Formula & Symmetry & System & Theory & Remark & Result \\
\hline
MgCu$_2$(110)/CaB$_2$O$_4$(001) interface & - & - & ML-r2SCAN+rVV10 & - & minimum distance across the interface d$_{min}$ 1.99 Å \\
Ba7GdAlZrTi6O24 & R3m & - & ML-r2SCAN meta-GGA & - & E$_{coh}$ per atom 6.55 eV/atom \\
CaSiP$_{14}$ & Pnma & - & ML-r2SCAN meta-GGA & - & hole DOS effective mass 2.77 m₀ \\
Ba$_3$As$_2$O$_8$ & P$\bar{3}$m1 & - & ML-r2SCAN meta-GGA & - & crystallographic density D$_x$ 5.41 g/cm³ \\
Co(0001)–δ-MoN-structured MoN(10$\bar{1}$1) interface & - & - & ML-r2SCAN+rVV10 & this method failed a lab check & equilibrium contact angle 66 deg \\
AlIn$_2$Ag$_8$ & Immm & - & ML-r2SCAN meta-GGA & - & smallest eigenvalue of the unscreened plasma frequency tensor 6.32 eV \\
Al$_5$Ga$_2$In$_5$TeS$_{17}$ & P1 & Pd substituting for Al & ML-r2SCAN, against HSE06's band edges & - & depth ΔE of the deepest defect level from the closer of E$_c$ and E$_v$ 1.32 eV \\
Rb3GePSe7 & P-1 & F on Se's site, in the growth that favours it most & ML-r2SCAN+rVV10 with HSE06 band edges & further charges may be stable & defect formation energy at the valence band maximum (q = 0) 1.17 eV \\
YHf2 & Cmcm & - & ML-r2SCAN meta-GGA & - & average elastic wave velocity v$_m$ 2.35 km s⁻¹ \\
SnMn$_2$SiO$_6$ & I$\bar{4}$2d & - & ML-r2SCAN shifted to the HSE06 gap & - & lowest photon energy with direct absorption coefficient α$_{dir}$ ≥ 10 μm⁻¹ 5.25 eV \\
Ti$_2$HfAs$_2$ & P4/mbm & - & ML-r2SCAN meta-GGA & - & figure of merit ρλ along the optimal transport axis 24.3 ×10⁻¹⁶ Ω m² \\
Te2O4(P2O7) & Pnma & - & ML-r2SCAN+U & - & estimated direct gap E$_g$^dir 2.65 eV \\
Bi$_2$Cu$_2$Rb & I4/mmm & - & ML-r2SCAN meta-GGA & - & rms Fermi velocity ⟨v_F²⟩^(1/2) 8.8 ×10⁵ m/s \\
Pt$_9$MgSc$_2$ & P4/mmm & - & ML-r2SCAN meta-GGA & - & minimum plasma frequency 4.25 eV \\
WMg$_3$N$_4$ & R3m & - & ML-r2SCAN meta-GGA & - & IR intensity of the most intense mode 2873 km/mol \\
Y$_3$Ge$_2$In$_4$ & P$\bar{6}$ & - & ML-r2SCAN meta-GGA & - & absorption cross section per unit volume of a small sphere in water from 700 to 1350 nm 3.63 μm²/μm³ \\